Note: every value here is a machine-learned estimate of the named method's result; none was calculated or measured. Some random noise has been added.

In the estimated r2SCAN description of interstitial Pd at the interface of LaSi2 on Ge(001) (remark: an idealized interface), the interfacial segregation energy is -2.6 eV.
The estimated r2SCAN prediction for the bulk-to-interface segregation energy of the Ni_i defect placed at the ScGa2 (relaxed from COD 1523235)-on-Si(001) interface (remark: an idealized interface) is about -1.9 eV.
The estimated r2SCAN prediction for the segregation energy (minimum dopant energy over interface sites minus its energy within the semiconductor) of an interstitial Cl atom at the LaC2/Si(001) interface (remark: an idealized interface) is -5.3 eV.
The estimated r2SCAN functional places the segregation energy per atom (most stable interface position minus a position inside the semiconductor) for one Se atom in place of a host Ge atom at the interface of TiGe2 on Ge(111) (remark: an idealized interface) at -2.9 eV.
In estimated r2SCAN, the interfacial segregation energy (energy at the preferred interface site, taking the semiconductor interior as zero) associated with a single Se atom replacing Ge placed at the AuCu-on-Ge(001) interface (remark: an idealized interface) is -1.8 eV.
The estimated r2SCAN interfacial segregation energy (energy at the preferred interface site, taking the semiconductor interior as zero) for substitutional S on the Si site at the interface between Rh2Ge and SiGe(001) (remark: an idealized interface) is -2.04 eV.
[estimated r2SCAN] The segregation energy (final minus initial energy as the dopant leaves the semiconductor interior for the best interface site) for the Ge-on-Si substitution at the Si(110) face beneath a layer of Nb (remark: an idealized interface) is about 0.03 eV.
The interface segregation energy (referenced to the dopant inside the semiconductor, negative if the best interface site attracts it) obtained with estimated r2SCAN for substitutional In at the Si(110) face beneath a layer of Cr3Ga (relaxed from COD 1524415) (remark: an idealized interface) is about -0.07 eV.
We report the estimated r2SCAN best-site segregation energy (interface minus semiconductor interior) for the Ga_Si substitutional defect at the interface of Si(001) with an overlayer of amorphous Zr0.7La0.3O1.85 (remark: an idealized interface; a learned potential made the glass) as 0.2 eV.
The estimated r2SCAN prediction for the segregation energy per atom (most stable interface position minus a position inside the semiconductor) of one Zn atom in an interstitial position at the buried interface of Pt2Ge (Fe2P type)-covered Ge(001) (remark: an idealized interface) is about -2.5 eV.
Entry for the amorphous La0.6Al0.4O1.5/Ge(001) interface with P at a site normally held by Ge (remark: an idealized interface; a learned potential made the glass): estimated r2SCAN segregation energy (minimum dopant energy over interface sites minus its energy within the semiconductor) = -1.47 eV.
